Surrogate-model predictions

With ML-estimated HSE06, we obtain for Sn occupying one Hf site paired with interstitial N at nearest-neighbour distance in monoclinic HfO2 a binding energy (positive if they attract) (Sn_Hf(-2) + N_i(-3) → Sn_Hf–N_i(-5)) of -0.76 eV. With ML-estimated HSE06, we obtain for a nearest-neighbor pair of a Ca_Si substitution and Ag in place of one Si atom in α-quartz SiO2 a binding energy (positive if they attract) (Fermi level at mid-gap) of -0.24 eV. With ML-r2SCAN, we obtain for Se migration by the vacancy mechanism in GaN (P63mc) (wurtzite, on N's site, paired with a vacancy of N, charge +2) a migration barrier of 4.25 eV. With ML-estimated HSE06, we obtain for one F atom in an interstitial position adjacent to a single Al atom replacing Si in 4H-SiC a defect-pair binding energy for Al_Si(-1) + F_i(+1) → Al_Si–F_i(0) of 1.04 eV. With ML-estimated HSE06, we obtain for the 1NN complex of the B-on-Zr substitution with substitutional Ca on the Zr site in monoclinic ZrO2 (remark: shallow levels aren't counted) a thermodynamic -1/-3 level above the valence band of 1.89 eV. Calculations on mobile interstitial Sn in charge state +4 in Y3Al5O12 (Ia-3d) (garnet) with ML-predicted HSE06 yield a long-range migration barrier of 1.67 eV. Calculations on the Ag_In-Sc_In complex in bixbyite In2O3 with ML-HSE06 yield a binding energy (positive if they attract) (between neutral defects) of 0.21 eV. Calculations on Te in interstitial configuration with charge +1 in C (diamond-cubic) with estimated r2SCAN yield a rate-limiting migration barrier of 5.78 eV.